Estimates for ideal, clean interfaces

At the ML-estimated r²SCAN+rVV10 level, the Nb2C (0001)–Ca (111) interface (remark: this method has passed no lab check, and failed one on pairs that react) shows a W_sep of 2.25 J m⁻². At the ML-estimated r²SCAN+rVV10 level, tetragonal Hf3Ge (100) on rhombohedral NaLuS2 (10-14) (remark: this method failed a lab check: work of separation) shows a W_sep of 1.54 J m⁻². According to ML-estimated r²SCAN+rVV10, cubic Ag (110) on tetragonal AlInP2 (001) [zincblende (100)] (remark: this method failed a lab check: work of separation) has a W_sep of 1.42 J m⁻². At the ML-estimated r²SCAN+rVV10 level, tetragonal CsAuCl3 (112) on monoclinic ScTaO4 (110) shows a W_sep of 0.33 J m⁻². At the ML-estimated r²SCAN+rVV10 level, trigonal Ta2N (10-10) on orthorhombic ScGe (001) shows a W_sep of 3.01 J m⁻². According to ML-estimated r²SCAN+rVV10, cubic Ag (111) on cubic BaS (100) (remark: this method failed a lab check: work of separation) has a W_sep of 0.67 J m⁻². At the ML-estimated r²SCAN+rVV10 level, tetragonal Ta3B2 (111) on rhombohedral RbHoO2 (10-11) (remark: this method failed a lab check: work of separation) shows a W_sep of 1.75 J m⁻². According to ML-estimated r²SCAN+rVV10, the LiTaO3 (10−10)–Ni (111) interface (remark: this method failed a lab check: a work of adhesion's change between two substrates) has a W_sep of 1.46 J m⁻². At the ML-estimated r²SCAN+rVV10 level, orthorhombic HfSi (210) on tetragonal MoO2 (100) shows a W_sep of 1.91 J m⁻². According to ML-estimated r²SCAN+rVV10, F-43m AlAs(110) on Pm-3m SrTiO3(100) has a W_sep of 1.03 J m⁻². According to ML-estimated r²SCAN+rVV10, tetragonal TaRu (101) on orthorhombic CaSc2O4 (001) (remark: this method failed a lab check: work of separation) has a W_sep of 2.29 J m⁻². According to ML-estimated r²SCAN+rVV10, F-43m GaP(110) on Fm-3m NaBr(100) has a W_sep of 0.21 J m⁻². According to ML-estimated r²SCAN+rVV10, cubic CuCl (110) on orthorhombic Sr2SnS4 (100) has a W_sep of 0.6 J m⁻². According to ML-estimated r²SCAN+rVV10, Pm-3m YPd3(110) on Pbam Ti9Se2(010) has a W_sep of 2.93 J m⁻². According to ML-estimated r²SCAN+rVV10, hexagonal Y5Si3 (0001) on hexagonal BN (0001) (remark: this method failed a lab check: work of separation) has a W_sep of 0.57 J m⁻². At the ML-estimated r²SCAN+rVV10 level, cubic TiTc (111) on cubic Cu (100) shows a W_sep of 3.37 J m⁻². At the ML-estimated r²SCAN+rVV10 level, rhombohedral KPrTe2 (0001) on tetragonal BaTiO3 (210) shows a W_sep of 0.79 J m⁻². According to ML-estimated r²SCAN+rVV10, Fm-3m Ir(111) on Fm-3m HfO2(111) (remark: this method failed a lab check: work of separation) has a W_sep of 1.39 J m⁻². At the ML-estimated r²SCAN+rVV10 level, the WB (110)–Al (001) interface (remark: this method has passed no lab check, and failed one on pairs that react) shows a W_sep of 2.87 J m⁻². At the ML-estimated r²SCAN+rVV10 level, the N-terminated ε-TaN-structured TaN (11−21)–Nb (110) interface (remark: this method has passed no lab check, and failed one on pairs that react) shows a W_sep of 3.98 J m⁻². According to ML-estimated r²SCAN+rVV10, hexagonal Hf5Ge3 (0001) on cubic Si (111) (remark: this method failed a lab check: work of separation) has a W_sep of 3.27 J m⁻². At the ML-estimated r²SCAN+rVV10 level, cubic LiF (100) on orthorhombic Sr3P4 (100) shows a W_sep of 0.24 J m⁻². At the ML-estimated r²SCAN+rVV10 level, tetragonal TiGa3 (112) on tetragonal TiAl3 (101) shows a W_sep of 2.96 J m⁻². At the ML-estimated r²SCAN+rVV10 level, P-421c Pd4S(001) on I4/mmm Mn3Ga(001) shows a W_sep of 4.24 J m⁻².